Crystal; Space group; Method; Bulk modulus B_0 [GPa]
Ca4RhGa; C2/c; ML-r2SCAN; 31.7